Estimated by a model fitted to DFT

Fm-3m NiSi2(110) on P-3m1 Mg3Sb2(0001) by ML-predicted r2SCAN+rVV10 (remark: this method failed a lab check: work of separation) → interfacial work of separation 1.04 J/m²
Ta (100) (Im-3m)/Cu2CdGeS4 (110) (Pmn21) interface by ML-predicted r2SCAN+rVV10 (remark: this method failed a lab check: work of separation) → interfacial work of separation 3.34 J/m²
C (110) (Fd-3m)/Cu2CdGeTe4 (110) (I-42m) interface by ML-predicted r2SCAN+rVV10 → interfacial work of separation 1.54 J/m²
InBi (001) (P4/nmm)/NiTiO3 (10-11) (R-3) interface by ML-predicted r2SCAN+rVV10 (remark: this method failed a lab check: work of separation) → interfacial work of separation 0.64 J/m²
Ba3V2O8 (01-12) (R-3m)/CuInS2 (110) (I-42d) interface by ML-predicted r2SCAN+rVV10 → interfacial work of separation 0.85 J/m²
InTe (111) (Fm-3m)/BiTi8O7 (010) (Cmmm) interface by ML-predicted r2SCAN+rVV10 → interfacial work of separation 1.07 J/m²
PtS (101) (P42/mmc)/BAs (110) (F-43m) interface by ML-predicted r2SCAN+rVV10 → interfacial work of separation 1.58 J/m²
Ru (0001)/PtSi (011) by ML-predicted r2SCAN+rVV10 (remark: this method has passed no lab check, and failed one on pairs that react) → interfacial work of separation 3.82 J/m²
Ta2AlC (0001) (P63/mmc)/ZrO2 (111) (Fm-3m) interface by ML-predicted r2SCAN+rVV10 (remark: this method failed a lab check: work of separation) → interfacial work of separation 2.18 J/m²
Ta (100) (Im-3m)/CoSn2 (110) (I4/mcm) interface by ML-predicted r2SCAN+rVV10 → interfacial work of separation 3.77 J/m²
Mg (10-10) (P63/mmc)/CaHBr (001) (P4/nmm) interface by ML-predicted r2SCAN+rVV10 (remark: this method failed a lab check: work of separation) → interfacial work of separation 0.15 J/m²
CuZn (110)/TaSi2 (10−11) by ML-predicted r2SCAN+rVV10 (remark: this method has passed no lab check, and failed one on pairs that react) → interfacial work of separation 2.8 J/m²
Pnma Ca2Sn(100) on I41/amd YVO4(110) by ML-predicted r2SCAN+rVV10 → interfacial work of separation 0.96 J/m²
SrN6 (113) (Fddd)/GeTe (11-20) (R3m) interface by ML-predicted r2SCAN+rVV10 → interfacial work of separation 0.29 J/m²
UO3 (100) (Pm-3m)/NaBr (100) (Fm-3m) interface by ML-predicted r2SCAN+rVV10 → interfacial work of separation 0.37 J/m²
Pd3Sn (111) (Pm-3m)/MoC (11-20) (P-6m2) interface by ML-predicted r2SCAN+rVV10 → interfacial work of separation 3.55 J/m²
BeTe (110) (F-43m)/CuBr (110) (F-43m) interface by ML-predicted r2SCAN+rVV10 → interfacial work of separation 0.8 J/m²
NdSb (100) (Fm-3m)/WN (0001) (P-6m2) interface by ML-predicted r2SCAN+rVV10 → interfacial work of separation 2.98 J/m²
V5Si3 (101) (I4/mcm)/HoHg (110) (Pm-3m) interface by ML-predicted r2SCAN+rVV10 → interfacial work of separation 2.85 J/m²
SrZn2P2 (0001) (P-3m1)/CdBr2 (0001) (P63mc) interface by ML-predicted r2SCAN+rVV10 → interfacial work of separation 0.37 J/m²
Pa (110) (I4/mmm)/Rh2P (110) (Fm-3m) interface by ML-predicted r2SCAN+rVV10 → interfacial work of separation 4.42 J/m²
Fd-3m YIr2(100) on P-43m Cu3VS4(100) by ML-predicted r2SCAN+rVV10 (remark: this method failed a lab check: work of separation) → interfacial work of separation 2.3 J/m²
Zn (10-10) (P63/mmc)/W (110) (Pm-3n) interface by ML-predicted r2SCAN+rVV10 → interfacial work of separation 3.7 J/m²
VN (100) (Fm-3m)/CdZnTe2 (100) (P-4m2) [zincblende (110)] interface by ML-predicted r2SCAN+rVV10 (remark: this method failed a lab check: work of separation) → interfacial work of separation 0.47 J/m²